Machine-learning estimates, not calculations

formula, symmetry, system, method, remark, result
alpha-quartz SiO2, P3221, S_O-Y_Si pair, ML-HSE06, shallow levels aren't counted, ε(+1/0) above the valence band maximum 2.49 eV
4H-SiC, -, bismuth on the carbon site paired with germanium substituting for silicon, ML-predicted HSE06, shallow levels aren't counted, thermodynamic charge transition level (+2/+1) from the valence band 0.26 eV
β-Si3N4, -, zinc on the silicon site paired with a vacant nitrogen site, ML-HSE06, -, binding energy (positive if they attract) (Zn_Si(-2) + v_N(-1) → Zn_Si–v_N(-3)) -0.37 eV
MgO, -, "Pd in interstitial configuration in the +1 charge state, rock-salt", surrogate r2SCAN, -, migration barrier 0.48 eV
hexagonal La2O3, P-3m1, nearest-neighbor pair of a Sr_La substitution and Be substituting for La, ML-estimated HSE06, shallow levels aren't counted, ε(+1/0) − E_V 0.83 eV
ZnSe, -, "Ge atom at an interstitial site in charge state +2, zinc-blende", ML-predicted r2SCAN, -, migration barrier 0.83 eV
θ-Al2O3, -, nearest-neighbour pair of substitutional C on the O site and S on the O sublattice, ML-predicted HSE06, -, pair binding energy (C_O(0) + S_O(0) → C_O–S_O(0)) 0.89 eV
bixbyite In2O3, -, "substitutional Sb on the In sublattice diffusing with a In vacancy, q = -1", ML-predicted r2SCAN, -, kinetic barrier to long-range diffusion 2.82 eV
bulk 2H-WS2, -, nearest-neighbor pair of a missing W atom and a Ge_W substitution, ML-estimated HSE06, shallow levels aren't counted, 0/-1 thermodynamic level below the CBM 1.31 eV
"crystalline InGaZnO4, with Ga and Zn ordered in rows", -, Fe on Zn's site next to N on O's site, ML-estimated HSE06, shallow levels aren't counted, ε(+4/+1) referenced to the valence band edge 0.66 eV
wurtzite AlN, -, +2 state of interstitial Ge, ML-predicted HSE06, -, long-range migration barrier 1.09 eV
"Hf0.5Zr0.5O2 in hafnia's polar orthorhombic form, with Hf and Zr in alternate (001) planes", -, W in place of one Hf atom beside S in place of one O atom, ML-predicted HSE06, shallow levels aren't counted, "+6/+4 level, VBM-referenced 1.22 eV"
monoclinic ZrO2, -, nearest-neighbour pair of an interstitial O atom and Ga on the Zr sublattice, ML-HSE06, -, fixed-charge binding energy (q = -1) 0.44 eV
wurtzite GaN, -, substitutional F on the N site with the Li_i defect as its nearest neighbour, surrogate HSE06, -, fixed-charge binding energy for F_N(0) + Li_i(+1) → F_N–Li_i(+1) 0.44 eV
CaF2, Fm-3m, "Ge atom at an interstitial site with charge +4, fluorite-type", surrogate r2SCAN, -, migration barrier 2.33 eV
bixbyite Sc2O3, -, interstitial Mn with charge 0, ML-predicted r2SCAN, -, rate-limiting migration barrier 0.83 eV